{"compound": "copper aluminate", "space_group": "I4_1/amd, #141", "method": "ML-r²SCAN+U", "average volume per atom [A^3/atom]": 9.28}
{"compound": "Mo3Zn2O8", "space_group": "P6_3mc, #186", "method": "ML-r²SCAN+U", "average volume per atom [A^3/atom]": 11.1}
{"compound": "CaCrRuP2", "space_group": "I-4m2", "method": "ML-DFT-r2SCAN", "average volume per atom [A^3/atom]": 16.2}
{"compound": "In2CuLa8", "space_group": "C2/m, #12", "method": "ML-DFT-r2SCAN", "average volume per atom [A^3/atom]": 32.0}
{"compound": "ReTaCa10Si6As2", "space_group": "Pm, #6", "method": "ML-DFT-r2SCAN", "average volume per atom [A^3/atom]": 24.6}
{"compound": "Fe2CdTlTa6Zr10", "space_group": "Pm-3m, #221", "method": "ML-DFT-r2SCAN", "average volume per atom [A^3/atom]": 19.8}
{"compound": "FrCu2F6", "space_group": "P-31m", "method": "ML-DFT-r2SCAN", "average volume per atom [A^3/atom]": 16.6}
{"compound": "PuLi7Ge6", "space_group": "Pmna, #53", "method": "ML-r²SCAN+U", "average volume per atom [A^3/atom]": 17.1}